Machine-learning estimates, not calculations

| compound | functional | remark | work of separation W_sep [J/m2] |
|---|---|---|---|
| film of cubic ZrN (100) on rhombohedral NaScO2 (0001) | ML-r2SCAN+rVV10 | this method failed a lab check: work of separation | 0.45 |
| film of cubic CdTe (110) on tetragonal ZnGeAs2 (110) | ML-r2SCAN+rVV10 | - | 0.47 |
| film of rhombohedral Ba2NF (0001) on cubic AlP (111)B | ML-r2SCAN+rVV10 | - | 1.57 |
| Fm-3m YH2(111) on I4/mcm Ni2B(211) | ML-r2SCAN+rVV10 | - | 2.62 |
| film of cubic HfB12 (110) on hexagonal Zr (10-10) | ML-r2SCAN+rVV10 | - | 5.48 |
| Pm-3m LuPd(110) on P-3m1 NiTe2(0001) | ML-r2SCAN+rVV10 | - | 1.99 |
| Cmc21 Si2N2O(010) on Fddd RuAl2(111) | ML-r2SCAN+rVV10 | - | 2.46 |
| film of rhombohedral KYS2 (0001) on hexagonal InN (0001)A | ML-r2SCAN+rVV10 | - | 0.36 |
| film of hexagonal ThIr5 (10-10) on GaSe (0001) [P-6m2] | ML-r2SCAN+rVV10 | this method failed a lab check: work of separation | 1.31 |
| film of hexagonal MnTe (0001) on orthorhombic BaCu2Se2 (100) | ML-r2SCAN+rVV10 | - | 0.88 |
| film of monoclinic Pt6Si5 (001) on cubic PbS (110) | ML-r2SCAN+rVV10 | this method failed a lab check: work of separation | 1.25 |
| film of orthorhombic Ta5B6 (010) on cubic ScAuSn (100) | ML-r2SCAN+rVV10 | this method failed a lab check: work of separation | 3.04 |
| film of W (100) [Im-3m] on orthorhombic V3B4 (001) | ML-r2SCAN+rVV10 | - | 5.14 |
| Fd-3m YPt2(111) on Fm-3m Li2O(111) | ML-r2SCAN+rVV10 | this method failed a lab check: work of separation | 1.75 |
| film of tetragonal Ni2B (211) on tetragonal CoPt (100) | ML-r2SCAN+rVV10 | - | 4.2 |
| film of rhombohedral Sb (0001) on rhombohedral SrSn2As2 (0001) | ML-r2SCAN+rVV10 | - | 0.6 |
| film of W (100) [Im-3m] on orthorhombic NiB (010) | ML-r2SCAN+rVV10 | - | 4.21 |
| film of cubic Au (100) on monoclinic ZrMo2O8 (001) | ML-r2SCAN+rVV10 | this method failed a lab check: work of separation | 0.49 |
| film of hexagonal Re (10-10) on monoclinic Sr2Ru3O10 (100) | ML-r2SCAN+rVV10 | - | 2.52 |
| film of trigonal SiO2 (01-11) on cubic RbCl (110) | ML-r2SCAN+rVV10 | - | 0.77 |
| film of cubic NaH (100) on cubic K3OI (100) | ML-r2SCAN+rVV10 | - | 0.39 |
| film of hexagonal GaN (10-10) on orthorhombic BaBr2 (100) | ML-r2SCAN+rVV10 | - | 0.66 |
| film of cubic TiIr3 (110) on tetragonal NbPd3 (001) | ML-r2SCAN+rVV10 | - | 5.95 |
| film of orthorhombic Ga (001) on cubic Ge (111) | ML-r2SCAN+rVV10 | this method failed a lab check: work of separation | 1.51 |
| film of cubic BN (110) on monoclinic SrBi2O4 (100) | ML-r2SCAN+rVV10 | - | 0.82 |
| Pm-3m ScRh3(110) on Fm-3m CaF2(111) | ML-r2SCAN+rVV10 | this method failed a lab check: work of separation | 0.73 |
| P6322 Ni3N(0001) on Fm-3m NaCl(100) | ML-r2SCAN+rVV10 | this method failed a lab check: work of separation | 0.56 |
| film of cubic VN (100) on trigonal CaMg2Bi2 (0001) | ML-r2SCAN+rVV10 | this method failed a lab check: work of separation | 0.86 |
| Fm-3m TiN(100) on I4/mmm Ba3In2O6(001) | ML-r2SCAN+rVV10 | this method failed a lab check: work of separation | 1.41 |
| film of orthorhombic HfSi2 (021) on cubic ScPd3 (110) | ML-r2SCAN+rVV10 | - | 3.83 |
| P63/mmc Mg(10-10) on P6/mmm FeSn(0001) | ML-r2SCAN+rVV10 | - | 2.11 |
| film of cubic KH (110) on hexagonal InGaO3 (11-20) | ML-r2SCAN+rVV10 | - | 1.41 |